ML estimates for known or invented materials (not calculations).

ordered VCuSi0.75Sn0.25S3 [No. 14], Sn-on-Si antisite
functional: ML-r²SCAN with HSE06 band edges
remark: further charges may be stable
transition level above valence band (+1/0): 0.32 eV

Bi [R-3m], dilute Ir solute
functional: ML-r²SCAN+rVV10
heat of solution from its element: 1.92 eV

V3Sn/SiGe(001) stack
functional: ML-r2SCAN meta-GGA
interface energy: 0.65 J/m²

amorphous In–Sb–Te–Se (8 at.% In, 6 at.% Sb, 25 at.% Te and 61 at.% Se)
functional: ML-r2SCAN meta-GGA
remark: a learned potential made the glass
static dielectric constant: 23.4

V3(PO4)2 [No. 14], Mo-for-vanadium substitution, under the most favorable growth conditions for the defect
functional: ML-r²SCAN with HSE06 band edges
remark: further charges may be stable
formation energy with Fermi level in mid gap: 1.81 eV

Ni2Ga3/c-BN(001) stack
functional: ML-r2SCAN meta-GGA
interface energy: 4.70 J/m²

BaCd2Sb2 [No. 164], Pm-for-Ba substitution
functional: ML-r²SCAN+rVV10 with HSE06 band edges
remark: further charges may be stable; 4f levels left out
transition level above valence band (+1/0): 0.62 eV

CsAgZnF6 [Imma]
functional: ML-r²SCAN+U
bulk modulus: 47.2 GPa

Na3Sr5Sn2As6P [No. 15]
functional: ML-r²SCAN+rVV10
mean electron effective mass: 0.225 m_e

CoGa2TiO6 [No. 15]
functional: ML-r²SCAN+U
hole mass: 10.2 m_e

C4H5O4AsS [No. 2]
functional: ML-r²SCAN+rVV10
bulk modulus: 14.8 GPa

I-42d CdSnP2(110) on I-42d MgGeAs2(110)
functional: ML-r²SCAN+rVV10
remark: this method failed a lab check
work of separation: 1.56 J/m²

Ag/AlGaN2(0001) stack
functional: ML-r²SCAN with HSE06 band edges
remark: this method failed a lab check
electron barrier: 1.56 eV

Al0.0625Ga0.9375As0.625P0.375/Ge on In0.0625Ga0.9375As(001)
functional: ML-HSE06 + spin-orbit coupling
remark: this method failed a lab check
electron barrier from the first layer into the second: -0.21 eV

interface of In0.125Al0.875As0.25Sb0.75 with In0.0625Al0.3125Ga0.625As0.125Sb0.875, pseudomorphic on AlSb(110)
functional: ML-HSE06 + spin-orbit coupling
remark: this method failed a lab check
electron barrier from the first layer into the second: -0.41 eV

ordered Sr0.5Ca0.5Pd2Cl6 [No. 166]
functional: ML-r²SCAN+rVV10
mean electron effective mass: 2.71 m_e